{"formula": "LaEr2Cu6Ag2BiS10", "sg": "P2/m", "xc": "ML-r2SCAN meta-GGA", "density ρ [g/cm³]": 6.17}
{"formula": "monoclinic ordered Ta₀.₅Nb₀.₅Ag₃Se₄", "sg": "P2₁, no. 4", "xc": "ML-r2SCAN meta-GGA", "density ρ [g/cm³]": 5.65}
{"formula": "monoclinic C₄H₁₂N₂O₉TeU", "sg": "C2/m, no. 12", "xc": "ML-r2SCAN+rVV10", "density ρ [g/cm³]": 3.31}
{"formula": "Ra2Sr5LaCdSbO12", "sg": "Fm-3m", "xc": "ML-r2SCAN meta-GGA", "density ρ [g/cm³]": 6.41}
{"formula": "rhombohedral Sc₄Ir₂NiZn", "sg": "R-3m, no. 166", "xc": "ML-r2SCAN meta-GGA", "density ρ [g/cm³]": 8.55}
{"formula": "Ag6Hg6Te5Se3", "sg": "Pmma", "xc": "ML-r2SCAN meta-GGA", "density ρ [g/cm³]": 8.09}
{"formula": "rhombohedral GeSb₂Se₄", "sg": "R-3m, no. 166", "xc": "ML-r2SCAN meta-GGA", "density ρ [g/cm³]": 5.68}
{"formula": "monoclinic In₂H₂Se₃O", "sg": "P2/m, no. 10", "xc": "ML-HSE06 hybrid DFT", "density ρ [g/cm³]": 4.72}
{"formula": "tetragonal Sn₁₆Ge₉P₃Se₄", "sg": "I-42m, no. 121", "xc": "ML-r2SCAN+rVV10", "density ρ [g/cm³]": 5.61}
{"formula": "orthorhombic Ba₂Ag₃ScIn₄", "sg": "Pca2₁, no. 29", "xc": "ML-r2SCAN meta-GGA", "density ρ [g/cm³]": 6.59}
{"formula": "C20H16Cl2As2O4Zn2", "sg": "P-1", "xc": "ML-r2SCAN+rVV10", "density ρ [g/cm³]": 2.02}
{"formula": "monoclinic NiMnSe₂O₇", "sg": "C2, no. 5", "xc": "ML-HSE06 hybrid DFT", "density ρ [g/cm³]": 4.40}
{"formula": "monoclinic RbGaO₂", "sg": "C2/c, no. 15", "xc": "ML-r2SCAN meta-GGA", "density ρ [g/cm³]": 4.53}
{"formula": "La5Se2S5", "sg": "C2/m", "xc": "ML-r2SCAN+rVV10", "density ρ [g/cm³]": 5.17}
{"formula": "monoclinic Tl₃PdF₆", "sg": "P2₁/c, no. 14", "xc": "ML-r2SCAN meta-GGA", "density ρ [g/cm³]": 7.65}
{"formula": "tetragonal ScRu₃", "sg": "P4/mmm, no. 123", "xc": "ML-r2SCAN meta-GGA", "density ρ [g/cm³]": 9.8}
{"formula": "monoclinic HfRe₂O₃", "sg": "P2/m, no. 10", "xc": "ML-r2SCAN meta-GGA", "density ρ [g/cm³]": 13.5}
{"formula": "rhombohedral ordered Ba₃Al₃.₅In₃.₅GePd", "sg": "R-3m, no. 166", "xc": "ML-r2SCAN meta-GGA", "density ρ [g/cm³]": 5.52}
{"formula": "trigonal FrLi₃S₂", "sg": "P3, no. 143", "xc": "ML-HSE06+D3", "density ρ [g/cm³]": 4.01}
{"formula": "Cs2BaSr4TiCoF18", "sg": "P-1", "xc": "ML-r2SCAN+U", "density ρ [g/cm³]": 4.31}
{"formula": "tetragonal Sr₁₄AgWO₄(O₂)₁₄", "sg": "I-4m2, no. 119", "xc": "ML-r2SCAN meta-GGA", "density ρ [g/cm³]": 4.88}
{"formula": "Sc4Au3Zr", "sg": "Amm2", "xc": "ML-r2SCAN meta-GGA", "density ρ [g/cm³]": 8.71}
{"formula": "tetragonal ordered NiCd₀.₅Zn₀.₅Se₂", "sg": "I-4, no. 82", "xc": "ML-r2SCAN+rVV10", "density ρ [g/cm³]": 5.89}
{"formula": "orthorhombic Ni₃GaSi₅", "sg": "Imm2, no. 44", "xc": "ML-r2SCAN meta-GGA", "density ρ [g/cm³]": 5.39}